Estimated by a model fitted to DFT

{"compound": "hexagonal Nb2AlC(0001) grown on orthorhombic perovskite NaMgF3(010)", "method": "ML-predicted r2SCAN+rVV10", "remark": "this method failed a lab check: work of separation", "work of separation [J/m^2]": 1}
{"compound": "orthorhombic ScGe2(010) grown on α-Ti3SiC2(0001)", "method": "ML-predicted r2SCAN+rVV10", "work of separation [J/m^2]": 4.7}
{"compound": "cubic YMg(100) grown on pyrochlore La2Sn2O7(100)", "method": "ML-predicted r2SCAN+rVV10", "remark": "this method failed a lab check: work of separation", "work of separation [J/m^2]": 3.6}
{"compound": "Cmcm TiSi2(001) on P-3m1 SrZn2As2(10-11)", "method": "ML-predicted r2SCAN+rVV10", "remark": "this method failed a lab check: work of separation", "work of separation [J/m^2]": 1}
{"compound": "hexagonal Ru(10-11) grown on fcc Th(111)", "method": "ML-predicted r2SCAN+rVV10", "work of separation [J/m^2]": 4.4}
{"compound": "CaCu5-type ThIr5(0001) grown on ilmenite-type CaSnO3(0001)", "method": "ML-predicted r2SCAN+rVV10", "remark": "this method failed a lab check: work of separation", "work of separation [J/m^2]": 1.9}
{"compound": "monoclinic TaSb2(10-1) grown on bcc V(100)", "method": "ML-predicted r2SCAN+rVV10", "work of separation [J/m^2]": 3}
{"compound": "tetragonal ZrS(001) grown on tetragonal PtS(101)", "method": "ML-predicted r2SCAN+rVV10", "remark": "this method failed a lab check: work of separation", "work of separation [J/m^2]": 1.8}
{"compound": "orthorhombic BaCO3(001) grown on cubic ZrO2(111)", "method": "ML-predicted r2SCAN+rVV10", "work of separation [J/m^2]": 0.4}
{"compound": "C49 ZrSi2(021) grown on cubic BaTe(100)", "method": "ML-predicted r2SCAN+rVV10", "remark": "this method failed a lab check: work of separation", "work of separation [J/m^2]": 0.5}
{"compound": "Im-3m W(111) on R-3m Pt2Te3(0001)", "method": "ML-predicted r2SCAN+rVV10", "work of separation [J/m^2]": 2}
{"compound": "D0a TaNi3(010) grown on orthorhombic V3B4(112)", "method": "ML-predicted r2SCAN+rVV10", "work of separation [J/m^2]": 4.8}
{"compound": "tetragonal Ti4O5(101) grown on hexagonal TaS2(0001)", "method": "ML-predicted r2SCAN+rVV10", "work of separation [J/m^2]": 2.6}
{"compound": "orthorhombic antiperovskite Sr3SiO(001) grown on cubic CdS(110)", "method": "ML-predicted r2SCAN+rVV10", "work of separation [J/m^2]": 1.6}
{"compound": "rhombohedral Ti2O3(0001) grown on cubic Li2Te(111)", "method": "ML-predicted r2SCAN+rVV10", "remark": "this method failed a lab check: work of separation", "work of separation [J/m^2]": 0.4}
{"compound": "orthorhombic Ru5Si3(110) grown on tetragonal BaTiO3(110)", "method": "ML-predicted r2SCAN+rVV10", "remark": "this method failed a lab check: work of separation", "work of separation [J/m^2]": 1.6}
{"compound": "tetragonal Zr3Te(100) grown on orthorhombic HfSi2(010)", "method": "ML-predicted r2SCAN+rVV10", "work of separation [J/m^2]": 3.5}
{"compound": "orthorhombic Y4C5(010) grown on trigonal Ni2In3(10-10)", "method": "ML-predicted r2SCAN+rVV10", "work of separation [J/m^2]": 2.1}
{"compound": "bcc Li(110) grown on cubic Si(111)", "method": "ML-predicted r2SCAN+rVV10", "remark": "this method failed a lab check: work of separation", "work of separation [J/m^2]": 2.5}
{"compound": "cubic Si(110) grown on rhombohedral BiI3(01-12)", "method": "ML-predicted r2SCAN+rVV10", "work of separation [J/m^2]": 1}
{"compound": "spinel MgSc2S4(100) grown on tetragonal Ba3SiO5(001)", "method": "ML-predicted r2SCAN+rVV10", "work of separation [J/m^2]": 1.5}
{"compound": "Cmmm BiTi8O7(010) on Pnma TiB(101)", "method": "ML-predicted r2SCAN+rVV10", "work of separation [J/m^2]": 3.3}
{"compound": "monoclinic Ni5Ge3(100) grown on hexagonal SrPd5(0001)", "method": "ML-predicted r2SCAN+rVV10", "work of separation [J/m^2]": 3.4}
{"compound": "bcc W(100) grown on tetragonal La2O2Te(101)", "method": "ML-predicted r2SCAN+rVV10", "remark": "this method failed a lab check: work of separation", "work of separation [J/m^2]": 1.4}